Task: estimate the ML-RPBE result for the (11-21) face of Hf4InSnC2 [P-6m2, hexagonal].
Answer: carbon adsorption energy calculated with the RPBE functional 1.7 eV

Q: What does ML-DFT-HSE06 give for the (1 0 0) face of K3BSe3 [P21/c, monoclinic] (from the bulk band edges)?
A: The IP is 4.2 eV.

Task: estimate the ML-DFT-r2SCAN result for the a-SiO2–Tl3Hf interface (remark: a learned potential made the glass; this method failed a lab check).
Answer: Φm,eff 3.8 eV

Q: What does ML-DFT-HSE06 give for Ga17Se83 glass (at.%) (remark: a learned potential made the glass)?
A: The predicted Eg excluding tail states is 1.8 eV.

Q: What does ML-r2SCAN with hybrid band edges give for a-Zn0.6Ti0.4O1.02N0.25 in contact with 4H-SiC (remark: a learned potential made the glass; this method failed a lab check)?
A: The conduction-edge offset (insulator relative to the semiconductor) is -0.5 eV.

Task: estimate the ML-HSEsol result for ordered Hg0.25Cd0.75SiP2 [Cc, monoclinic] (remark: without LO-TO splitting).
Answer: maximum zone-center phonon frequency (no LO-TO splitting) 508 cm-1

Q: What does ML-HSE06 on a learned potential's paths give for Cu migration by the interstitial mechanism in Cu4CdHgSn2S8 [P-42m] (charge: 1, path: the easiest)?
A: The migration energy ΔEm is 0.2 eV.

Q: What does ML-HSE06+D3 give for Cs2Sr3Cl8 [C2/m, monoclinic]?
A: The predicted band gap is 6.6 eV.

Q: What does ML-r2SCAN+rVV10 with HSE06 band edges give for the Ir(001)/La-terminated La2SiO5(010) (X1 oxyorthosilicate type) interface?
A: The electron Schottky barrier is 3.1 eV.

Task: estimate the ML-r2SCAN+rVV10 with HSE06 band edges result for the Al3Sc(111)/LiNbO3(11−20) (lithium niobate type) interface.
Answer: electron Schottky barrier 0.6 eV

Task: estimate the ML-DFT-PBEsol result for Sc2NbV4N [C2/m, monoclinic].
Answer: modulus of elasticity in shear 48 GPa

Q: What does ML-r2SCAN+rVV10 give for amorphous La45Mg29Hf26 oxynitride with 48% N (remark: a learned potential made the glass)?
A: The dens. is 6.5 g/cc.